Ag3Fe4Sb (space group R-3m) | ML-r2SCAN | estimated band gap E_g: 0.00 eV
YNiIn5 (space group P4/mmm), neutral Y vacancy, Y-rich | ML-r2SCAN | E_form: 1.96 eV
(211) Zr3Al2 surface (space group P4/mbm) | ML-r2SCAN | WF: 3.87 eV
amorphous Hf0.8Al0.2O1.38N0.35 on monolayer WS2 | ML-r2SCAN with hybrid band edges (remark: a learned potential made the glass; this method failed a lab check) | conduction band offset (insulator minus the semiconductor): 1.69 eV